Estimates from a network trained on simulations (not first-principles results):

| compound | space group | system | functional | remark | result |
|---|---|---|---|---|---|
| In3Ca on amorphous Al2O3 | - | - | ML-DFT-r2SCAN | a learned potential made the glass; this method failed a lab check | EWF 3.44 eV |
| cubic CaS(100)/orthorhombic LiB3O5(100) heterostructure | - | - | ML-r2SCAN+rVV10 with HSE06 band edges | - | valence band offset (CaS relative to LiB3O5) 3.56 eV |
| OsB2 on GaAs(001) | - | - | ML-DFT-r2SCAN | - | specific interfacial energy 1.82 J m-2 |
| Ca2F8HgSr | Pmmm | - | ML-DFT-r2SCAN | - | hole effective mass m_h* 4.5 m0 |
| CoOSSr | P63mc | - | ML-r2SCAN and HSE06 | - | electronic part of the relative permittivity (ε_el) 4.54 |
| Pd(111)/MgB2(10−11) stack | - | - | ML-r2SCAN+rVV10 | this method failed a lab check | ideal work of separation 3.81 J m-2 |
| Sc6Ru7Ag16 | Fm-3m | neutral Sc vacancy, Sc-rich | ML-DFT-r2SCAN | - | ΔE_f 2.83 eV |
| CuPd(110)/BeAl2O4(100) stack | - | - | ML-r2SCAN+rVV10 with HSE06 band edges | - | Schottky barrier height for electrons 5.52 eV |